Estimated by a model fitted to DFT

compound & space group & system & functional & remark & result \\
\hline
bixbyite In2O3 & Ia-3 & Mg atom occupying an In site next to S on the O site & estimated HSE06 & - & defect-pair binding energy for Mg_In(-1) + S_O(0) → Mg_In–S_O(-1) 0.23 eV \\
monoclinic HfO2 & - & Lu on Hf's site next to Mg on Hf's site & ML-estimated HSE06 & - & binding energy associated with Lu_Hf(+1) + Mg_Hf(+1) → Lu_Hf–Mg_Hf(+2) 0.7 eV \\
germanium & - & C on Ge's site next to Te on Ge's site & ML-estimated HSE06 & shallow levels aren't counted & thermodynamic +2/+1 level above the valence band 0.37 eV \\
GeO2 & P42/mnm & Be_Ge + V_Ge complex, q = -6, rutile & ML-predicted r2SCAN & - & migration barrier 2.21 eV \\
diamond cubic Si & - & 1NN complex of the H interstitial with one Na atom in an interstitial position & estimated HSE06 & - & fixed-charge binding energy (q = +2) -0.32 eV \\
wurtzite ZnO & - & C atom at an interstitial site beside a Cu_Zn substitution & ML-HSE06 & - & binding energy of the complex formed via Cu_Zn(0) + C_i(0) + e⁻ → Cu_Zn–C_i(-1) 1.12 eV \\
β-Ga2O3 & - & F_O-Fe_i pair & ML-predicted HSE06 & - & binding energy of the neutral pair 0.15 eV \\
4H-SiC & P63mc & nearest-neighbor pair of Ca in place of one Si atom and a B_Si substitution & surrogate HSE06 & - & charge-conserving binding energy for B_Si(-1) + Ca_Si(-1) → B_Si–Ca_Si(-2) 0.32 eV \\
orthorhombic Si2N2O & - & Li_Si-C_i complex & estimated HSE06 & - & binding energy with the Fermi level at the conduction band's bottom -2.17 eV \\
zinc-blende SiGe & F-43m & beryllium in place of one silicon atom next to zinc at a silicon site, an ordered alloy & estimated HSE06 & shallow levels aren't counted & location of ε(-1/-2) above the valence band edge 0.21 eV \\
zinc-blende GaAs & - & single Mg atom replacing Ga paired with the Cu-on-Ga substitution at nearest-neighbour distance & ML-predicted HSE06 & shallow levels aren't counted & transition level above valence band (-2/-3) 0.86 eV \\
bixbyite Y2O3 & - & diffusing Ti interstitials [+3] & surrogate HSE06 & - & activation energy for migration 1.98 eV \\
zinc-blende InP & - & Mn_In–V_In pair, q = -3 & ML-predicted r2SCAN & - & energy barrier for diffusion (excluding formation) 1.65 eV \\
β-Si3N4 & - & Lu_int carrying total charge +3 & surrogate r2SCAN & - & diffusion barrier 0.39 eV \\
InGaZnO4 & P2/m & interstitially diffusing Ta with charge +1, ordered crystalline & ML-predicted HSE06 & - & hopping barrier for long-range diffusion 1.08 eV \\
ZnS & - & +3 state of Al in interstitial configuration, zinc-blende & ML-HSE06 & - & kinetic barrier to long-range diffusion 1.51 eV \\
NiSi2 & Fm-3m & Pt migration by the vacancy mechanism, fluorite-type, on Si's site, paired with a vacancy of Si & ML-predicted r2SCAN & - & diffusion barrier 2.09 eV \\
corundum (Al2O3) & - & F on O's site next to Mo on Al's site & surrogate HSE06 & - & fixed-charge binding energy (q = -3) 2.18 eV \\
wurtzite GaN & P63mc & 1NN complex of a single N vacancy with a vacancy left by a missing N atom & ML-predicted HSE06 & shallow levels aren't counted & transition level above valence band (+1/0) 2.48 eV \\
zinc-blende AlAs & - & complex of O replacing an As atom and Ti on the Al site & ML-HSE06 & shallow levels aren't counted & energy of the +2/+1 transition above the valence band top 0.36 eV \\
Hf0.5Zr0.5O2 in hafnia's polar orthorhombic form, with Hf and Zr in alternate (001) planes & - & In_Zr-Ta_Hf pair & estimated HSE06 & shallow levels aren't counted & transition level above valence band (-4/-5) 5.52 eV \\
tetragonal SrTiO3 & - & As_Sr substitution paired with a lutetium atom occupying a strontium site & estimated HSE06 & - & binding energy for all-neutral constituents 0.67 eV \\
α-SnO & - & nearest-neighbor pair of a N_i interstitial and an extra, interstitial H atom & estimated HSE06 & - & binding energy in the neutral charge state 1.81 eV \\
bulk 2H-WSe2 & - & As atom at an interstitial site carrying total charge 0 & ML-r2SCAN & - & long-range migration barrier 0.94 eV \\
TiN & - & Cu_N with a neighbouring V_N, rock-salt & estimated r2SCAN & - & diffusion barrier 3.28 eV \\
h-BN & P63/mmc & Li_B-O_N pair & ML-estimated HSE06 & shallow levels aren't counted & transition level above valence band (0/-1) 1.53 eV \\
wurtzite AlN & P63mc & C on Al's site next to Hf on Al's site & estimated HSE06 & - & binding energy evaluated at the conduction band's bottom 2.67 eV \\
zinc-blende GaP & - & Ca on Ga's site next to interstitial Ni & ML-HSE06 & - & pair binding energy (Ca_Ga(-1) + Ni_i(+2) → Ca_Ga–Ni_i(+1)) 1.04 eV \\
monoclinic ZrO2 & P21/c & N_O substitution beside Cu on the Zr site & ML-HSE06 & - & binding energy associated with Cu_Zr(-1) + N_O(-1) → Cu_Zr–N_O(-2) 0.78 eV \\
2H-WS2 & P63/mmc & complex of the F_S substitutional defect and a single Ta atom replacing W at nearest-neighbour separation & ML-HSE06 & - & binding energy in the neutral charge state 1.65 eV \\
rhombohedral LaAlO3 & - & Hf occupying one Al site in the first coordination shell of a single Nb atom replacing Al & estimated HSE06 & - & binding energy (positive if they attract) (Fermi level at the conduction band's bottom) 0.32 eV \\
CaF2 & - & B interstitial with charge +1, fluorite-type & ML-estimated r2SCAN & - & migration enthalpy 0.9 eV \\